Formula; Theory; Remark; n-SBH [eV]
HfSiS contact to 1L-InSe; ML-r²SCAN+rVV10 with HSE06 band edges; this method failed a lab check; 0.63
magnesium(10-10) contact to 1L-ZrSe2; ML-r²SCAN+rVV10 with HSE06 band edges; this method failed a lab check; 0.21
monolayer Sb2Te3 on W(100); ML-r²SCAN+rVV10 with HSE06 band edges; this method failed a lab check; -0.09
zirconium ditelluride contact to 1L-ZrS2; ML-r²SCAN+rVV10 with HSE06 band edges; this method failed a lab check; 0.27